Estimates for ideal, clean interfaces

Formula; Functional; Remark; Work of separation [J m-2]
C11b TaNi2(110) deposited on cubic ScN(100); ML-r2SCAN+rVV10; this method failed a lab check: work of separation; 2.32
pyrochlore Bi2Ru2O7(110) deposited on B3 BeTe(110); ML-r2SCAN+rVV10; this method failed a lab check: work of separation; 1.4
trigonal SrMg2Bi2(0001) deposited on hexagonal CdSe(0001)A; ML-r2SCAN+rVV10; -; 1.03
Cmcm La3TaO7(100) on Fm-3m Rb2O(100); ML-r2SCAN+rVV10; -; 1.43
Mg(0001)/wurtzite-type BeO(11−20); ML-r2SCAN+rVV10; this method failed a lab check: a work of adhesion's change between two substrates; 0.29
α-Co2Si(001) deposited on cubic Laves phase YNi2(110); ML-r2SCAN+rVV10; -; 4.56
B2 PrCd(111) deposited on palmierite-type Sr3V2O8(0001); ML-r2SCAN+rVV10; this method failed a lab check: work of separation; 1.51
cubic ScB12(110) deposited on tetragonal NiSi3P4(102); ML-r2SCAN+rVV10; this method failed a lab check: work of separation; 3.06
cubic InP(100) deposited on orthorhombic perovskite BaTiO3(010); ML-r2SCAN+rVV10; -; 0.84
hexagonal MoP(10-10) deposited on CrB-type TaB(111); ML-r2SCAN+rVV10; -; 3.54
cubic TmAu(110) deposited on tetragonal YPO4(110); ML-r2SCAN+rVV10; this method failed a lab check: work of separation; 1.3
Fm-3m Ag(100) on Ia-3 Lu2O3(110); ML-r2SCAN+rVV10; this method failed a lab check: work of separation; 0.96